Learned estimates of DFT results for known or invented materials.

[an ML model of a learned potential] a-S65Ge30Si5: ρ_mass = 2.5 g cm⁻³
[an ML model of a learned potential] amorphous As25S75: ρ_mass = 2.6 g cm⁻³
[an ML model of a learned potential] amorphous Si43Y29Al28 oxide: ρ_mass = 3.3 g cm⁻³
[an ML model of a learned potential] a-La2O3-SiO2-Al2O3-Ta2O5 (molar ratio 42.3:37.4:17.1:3.3): ρ_mass = 5.0 g cm⁻³
[an ML model of a learned potential] a-Sb67Si20S13: ρ_mass = 5.1 g cm⁻³
[an ML model of a learned potential] a-SiO2-Al2O3-Ta2O5 (molar ratio 59.2:26.8:14.1): ρ_mass = 3.5 g cm⁻³
[an ML model of a learned potential] a-La0.53Si0.47O1.02N0.48: ρ_mass = 5.0 g cm⁻³
[an ML model of a learned potential] a-Al2O3-Y2O3-SiO2 (molar ratio 51.3:25.7:23): ρ_mass = 3.6 g cm⁻³
[an ML model of a learned potential] amorphous As71Al25Ta4 oxynitride with 7% N: ρ_mass = 3.7 g cm⁻³
[an ML model of a learned potential] a-Ga47Ge26Te14Si13: ρ_mass = 4.8 g cm⁻³
[an ML model of a learned potential] a-Te77As23: ρ_mass = 5.6 g cm⁻³
[an ML model of a learned potential] a-SiO2-Y2O3-Sc2O3 (molar ratio 83:13.5:3.5): ρ_mass = 3.0 g cm⁻³